Estimates from a network trained on simulations.

When YCu$_5$(10$\bar{1}$0) (P6/mmm)/Ag$_2$SO$_4$(001) (Fddd) is calculated with ML-r2SCAN+rVV10 (remark: this method failed a lab check), the work of separation is 2.40 J/m².
We ran ML-r2SCAN+rVV10 on Fm-3m Au(111) on P-4m2 InGaP2(100) [zincblende (110)] (remark: this method failed a lab check) and found that its work of separation is 1.43 J/m².
When GaAs(110) covered by RhSn is calculated with ML-r2SCAN with HSE06 band edges (remark: this method failed a lab check), the electron barrier is 0.71 eV.
When the S vacancy in Zn$_4$CdS$_5$ (space group No. 119) (Δμ at the growth limit of lowest defect ΔH$_f$) is calculated with ML-r2SCAN with HSE06 band edges (remark: further charges may be stable), the formation energy with Fermi level in mid gap is 1.60 eV.
We ran ML-r2SCAN meta-GGA on Y$_7$Er$_7$Hf$_2$B$_{29}$ (space group No. 220) and found that its plasma energy in r2SCAN is 2.72 eV.
When Sc5Ge4 (space group Cmce) is calculated with ML-r2SCAN meta-GGA, the resistivity at 300 K is 63 μΩ cm.
We ran ML-RPBE on BaSr$_2$O$_3$(0001) surface (space group No. 164) and found that its adsorption energy of N by RPBE is 1.74 eV.
We ran ML-r2SCAN+rVV10 on NaTi$_7$InTe$_{14}$ (space group No. 156) and found that its plasma frequency is 1.42 eV.
We ran ML-r2SCAN meta-GGA on Lu$_3$B$_5$O$_{12}$ (space group No. 2) and found that its static dielectric constant is 10.5.
We ran ML-r2SCAN meta-GGA on Sc2CrAgC (space group P4/mmm) and found that its plasma frequency is 3.16 eV.
When BiScIrO$_6$(101) surface (space group No. 3) is calculated with ML-r2SCAN meta-GGA, the work function is 5.58 eV.
We ran ML-r2SCAN meta-GGA on Mg$_3$Ru$_4$Re (space group No. 123) and found that its formation energy is -0.02 eV per atom.